formula & symmetry & case & functional & remark & result \\
\hline
Ca$_7$Ti$_4$CuO$_{16}$ & P$\bar{6}$m2 & Ti self-interstitial & ML-r2SCAN with HSE06 band edges & further charges may be stable & (0/+) defect level above the top of the valence band 2.80 eV \\
Ru(0001)–SrMoO$_4$(001) interface & - & - & ML-r2SCAN+rVV10 with HSE06 band edges & - & φ$_{Bn}$ 1.05 eV \\
Y impurity in HCP Co at T = 550 K & - & - & ML-r²SCAN & - & free energy of grain boundary segregation -1.38 eV \\
HfScZn$_2$ & Fm$\bar{3}$m & (100) face & ML-r²SCAN & - & work function φ 3.98 eV \\
monolayer Bi2Te3 on Ni(100) & - & - & ML-r2SCAN+rVV10 & - & unrelaxed interfacial cleavage energy 2.80 J/m2 \\
Mo$_3$Ge on top of AlGaN$_2$(000$\bar{1}$) & - & - & ML-r²SCAN & - & interface energy E$_{int}$ 1.81 J/m2 \\
Mg2GeSe4 & Pnma & Fe on Mg's site & ML-HSE06 & further charges may be stable & acceptor ionization energy (−/0) 2.34 eV \\
Ba$_5$MgGa$_2$Ag$_3$ & I4mm & - & ML-r²SCAN & - & intraband plasma frequency 2.28 eV \\